Estimates for ideal, clean interfaces

Crystal	Method	Remark	Work of separation [J/m²]
cubic TaIr3(100) on tetragonal BaTiO3(100)	ML-r2SCAN+rVV10	this method failed a lab check: work of separation	3.8
Im-3m V(110) on Pm-3m ZrIr3(110)	ML-r2SCAN+rVV10	-	6.08
orthorhombic SrRuO3(010) on cubic BaO(100)	ML-r2SCAN+rVV10	this method failed a lab check: work of separation	3.13
tetragonal FeNi(101) on tetragonal HfH2(101)	ML-r2SCAN+rVV10	-	3.2